Approximate values from a learned model for known or invented materials.

We ran ML-r²SCAN on tetragonal Ga4Rh5Ru (P4/mmm) and found that its maximum sphere-projected spin moment is 0.63 μ_B.